ML estimates for materials that may not exist.

Formula  Space group  System  Method  Surface energy [J/m²]
Ba2Li2BeSiSb4  C2, monoclinic  (201) surface  ML-r2SCAN  0.48
Sr28MgZnSb14Te9  Cm, monoclinic  (100) surface  ML-r2SCAN  0.49
Sr3Pd2Cd3  R3m  (10-11) surface  ML-r2SCAN  0.61
K2AuPO4  P21/m  (001) surface  ML-r2SCAN  0.25
Pd7Cd  Fm-3m, cubic  (210) surface  ML-r2SCAN  1.63
Ca7Sn3B2  Cmmm, orthorhombic  (041) surface  ML-r2SCAN  0.73
HfIn  P4/mmm, tetragonal  (101) surface  ML-r²SCAN+rVV10  1.55
La4AgAl  P4/mmm, tetragonal  (103) surface  ML-r2SCAN  0.83
PtS2  I4/mcm, tetragonal  (101) surface  ML-r2SCAN  0.54
ScHfO  P4/nmm  (111) surface  ML-r2SCAN  1.46
Na2CuF4  Pbam, orthorhombic  (110) surface  ML-r2SCAN  0.46
Bi2PdO4  P4/ncc, tetragonal  (110) surface  ML-r2SCAN  0.56
Sc3Ga4O  P6_3/mmc, hexagonal  (10-15) surface  ML-r2SCAN  1.18
Zr4CuGa  I-4m2, tetragonal  (112) surface  ML-r2SCAN  1.76
CaUO4  Fd-3m, cubic  (311) surface  ML-r2SCAN  0.83
Rh2ZrSi  Cmce, orthorhombic  (111) surface  ML-r2SCAN  2.08